Calculated results with some random noise added

- monoclinic ZrO2, N on the O site beside a F_O substitution: approximate HSE06 (remark: F_O–N_O(+5) may not be converged) pair binding energy (F_O(+1) + N_O(+4) → F_O–N_O(+5)) -0.59 eV
- diamond cubic Si (space group Fd-3m), nearest-neighbour pair of substitutional P on the Si site and C at a site normally held by Si: approximate HSE06 binding energy (Fermi level at the conduction band's bottom) -0.05 eV
- B1 MgO, Ti_Mg substitutional defect immediately neighbouring a vacancy on the O sublattice: approximate HSE06 pair binding energy (Ti_Mg(+1) + v_O(0) → Ti_Mg–v_O(+1)) 0.23 eV
- monoclinic Ga2O3, complex of one C atom in place of a host O atom and Sn occupying one Ga site at nearest-neighbour separation: approximate HSE06 binding energy associated with C_O(-2) + Sn_Ga(+1) → C_O–Sn_Ga(-1) 1.43 eV